formula	space group	case	functional	remark	result
triclinic Rh2Si2Se	P-1	-	ML-r²SCAN+rVV10	-	shear modulus 76 GPa
R-3m PdCoO2(0001) on R-3m Bi2Se3(0001)	-	-	ML-r²SCAN+rVV10	this method failed a lab check	work of separation 2.38 J/m²
orthorhombic In5P3Te3(110) surface	P2221	-	ML-r²SCAN+rVV10	-	surface energy 0.61 J/m²
orthorhombic CsKZnPb2Cl8	Pmn21	-	ML-HSE06	-	predicted band gap 4.20 eV
monoclinic BiNi2BV2O10	P21/m	Bi–Ni exchange defect, charge: 0	ML-r²SCAN+U	-	energy to exchange two nearby atoms 2.02 eV
hexagonal TmNi2Mg3(10-10) surface	P6/mmm	-	ML-r2SCAN	-	work function 3.42 eV
tetragonal Pd7CuAs2	I4/mmm	-	ML-r2SCAN	-	energy of formation -0.28 eV per atom
tetragonal Tb2MgS4(112) surface	I-42d	-	ML-r²SCAN+rVV10	4f levels left out	ionization potential 5.87 eV
orthorhombic Sc3Nb2InB8Sb(110) surface	Cmmm	-	ML-PBEsol	-	work function 4.12 eV
orthorhombic CsSb(SO4)2	P212121	-	ML-r2SCAN	-	mean electron mass 3.9 electron masses
cubic LaPd3S4(110) surface	Pm-3n	-	ML-r²SCAN+rVV10	-	surface energy 1.09 J/m²
monoclinic Ac2MnN4	P21/m	-	ML-r²SCAN, quasi-harmonic to first order	-	mean linear thermal expansion at 300 K by r2SCAN 9.2 10⁻⁶/K
BaPd(010) [Cmcm] on top of BaGeS3(100) [Amm2]	-	-	ML-r²SCAN+rVV10 with HSE06 band edges	this method failed a lab check	electron barrier 0.35 eV
BaZnS2	Pm	-	ML-HSE06, on the structure from r²SCAN+rVV10	-	electronic permittivity in HSE06 4.99
In0.3125Al0.25Ga0.4375As–Al0.75Ga0.25As0.25Sb0.75 heterointerface, (001) orientation, at the in-plane lattice constant of InP	-	-	ML-HSE06+SOC	this method failed a lab check	hole barrier from the first layer into the second -0.42 eV
cubic Te3Pt(210) surface	Pm-3n	-	ML-r2SCAN	-	surface energy 0.26 J/m²
tetragonal CaMg2Cr2Ir3O12	I-4	-	ML-r²SCAN+U	without LO-TO splitting	top optical phonon 704 cm⁻¹
In	I4/mmm	dilute Mn solute	ML-r2SCAN	-	heat of solution from its element 0.41 eV
LaxY1−xScO3 (x = 0.5)–Sr0.5Pb0.5Hf0.75Sn0.25O3 heterointerface, (001) orientation, at the in-plane lattice constant of BaHf0.25Ti0.75O3	-	-	an ML model of a dielectric-dependent hybrid+SOC	this method failed a lab check	electron barrier from the first layer into the second -1.41 eV
monoclinic NbSiO3	C2/c	neutral vacant O site, O-rich	ML-r2SCAN	-	defect formation energy 5.53 eV
Pm-3m ZrIr3(110) on F-43m BeS(110), fit 2	-	-	ML-r²SCAN+rVV10 with HSE06 band edges	this method failed a lab check	electron barrier 1.75 eV
SrLaMgNbO6	Pc	temperature: 300	ML-r2SCAN	-	mean lattice thermal conductivity with one isotope of each element at 300 K by the Boltzmann equation in r2SCAN 3.15 W/(m K)
tetragonal Cr3MnSi2(110) surface	P4mm	-	ML-r2SCAN	-	adsorption energy of CO by r2SCAN -1.91 eV
orthorhombic CaIn2S4(130) surface	Cmcm	-	ML-r²SCAN+rVV10	-	ionization potential 5.59 eV